Estimates, from a fitted model

ML-estimated linear thermal expansion coefficient [10⁻⁶/K]:
LaMg0.3Cr0.7O3 [No. 62] 9
HoO [Fm-3m] 11
LuNi7 12
Hf2NSe [No. 194] 9
Ce0.9Pr0.1O1.925 11
SrTe3WO10 14
B0.95Ge0.05 6.5
In4SiC4 10